Output of a DFT surrogate for real and hypothetical materials

ML-r²SCAN gives SrLu3Rh in Pm-3m a luminous transmittance of a 10 nm thick film of 30.2 %. ML-r²SCAN predicts that ZrTaWMn in F-43m has a luminous transmittance of a 10 nm thick film of 18.2 %.